| Formula | Functional | ρ$_{mass}$ [g cm⁻³] |
|---|---|---|
| amorphous Si82Al14Sc4 oxide | an ML model of a learned potential | 2.27 |
| melt-quenched amorphous Ga$_{10}$As$_{24}$Te$_{39}$Se$_{27}$ (at.%) | an ML model of a learned potential | 5.02 |
| amorphous As71Sc29 oxynitride with 37% N | an ML model of a learned potential | 4.16 |
| amorphous Sb96Ti4 oxynitride with 37% N | an ML model of a learned potential | 5.08 |
| melt-quenched amorphous Al$_{2}$O$_{3}$–Sc$_{2}$O$_{3}$–La$_{2}$O$_{3}$–SiO$_{2}$ (52.7 mol% Al$_{2}$O$_{3}$, 13.4 mol% Sc$_{2}$O$_{3}$, 12.5 mol% La$_{2}$O$_{3}$, 21.4 mol% SiO$_{2}$) | an ML model of a learned potential | 3.60 |
| melt-quenched amorphous Mg$_{0.59}$Al$_{0.36}$Y$_{0.05}$O$_{0.6}$N$_{0.4}$ | an ML model of a learned potential | 3.07 |
| glassy Si₂₄.₄Al₆.₈Y₄.₇O₆₀.₃N₃.₈ | an ML model of a learned potential | 2.74 |
| amorphous Ga37Se35Te28 | an ML model of a learned potential | 4.82 |
| amorphous As45Sc33Y22 oxide | an ML model of a learned potential | 4.19 |
| amorphous As61Al23Sc16 oxynitride with 25% N | an ML model of a learned potential | 3.90 |
| amorphous Si62Ta24Sr14 oxide | an ML model of a learned potential | 3.85 |
| melt-quenched amorphous SiO$_{2}$–Al$_{2}$O$_{3}$ (91.3 mol% SiO$_{2}$, 8.7 mol% Al$_{2}$O$_{3}$) | an ML model of a learned potential | 2.24 |
| melt-quenched amorphous Ga$_{16}$Ge$_{5}$Si$_{20}$Se$_{59}$ (at.%) | an ML model of a learned potential | 3.85 |
| melt-quenched amorphous As$_{17}$Sb$_{16}$Se$_{50}$S$_{17}$ (at.%) | an ML model of a learned potential | 4.36 |
| melt-quenched amorphous TeO$_{2}$–Sc$_{2}$O$_{3}$ (86.4 mol% TeO$_{2}$, 13.6 mol% Sc$_{2}$O$_{3}$) | an ML model of a learned potential | 4.48 |
| melt-quenched amorphous Si$_{11}$As$_{10}$Sb$_{24}$Te$_{47}$Se$_{8}$ (at.%) | an ML model of a learned potential | 5.20 |
| amorphous Si76Ta14Ti10 oxynitride with 39% N | an ML model of a learned potential | 3.56 |
| melt-quenched amorphous Ge$_{45}$Si$_{16}$Se$_{39}$ (at.%) | an ML model of a learned potential | 4.24 |
| melt-quenched amorphous Ge$_{42}$Se$_{58}$ (at.%) | an ML model of a learned potential | 4.47 |
| melt-quenched amorphous SrO–Al$_{2}$O$_{3}$–SiO$_{2}$ (58.5 mol% SrO, 17 mol% Al$_{2}$O$_{3}$, 24.6 mol% SiO$_{2}$) | an ML model of a learned potential | 3.66 |
| melt-quenched amorphous SiO$_{2}$–TiO$_{2}$ (89 mol% SiO$_{2}$, 11 mol% TiO$_{2}$) | an ML model of a learned potential | 2.23 |
| melt-quenched amorphous Si$_{0.49}$La$_{0.48}$Ti$_{0.03}$O$_{1.35}$N$_{0.28}$ | an ML model of a learned potential | 4.69 |
| amorphous Sb oxynitride with 32% N | an ML model of a learned potential | 5.08 |
| amorphous Si70Y30 oxynitride with 33% N | an ML model of a learned potential | 3.49 |